According to ML-r2SCAN+rVV10 with HSE06 band edges, 1L-TiS3 supported on Co(10-10) (remark: this method failed a lab check) has an n-type barrier height of 0.1 eV.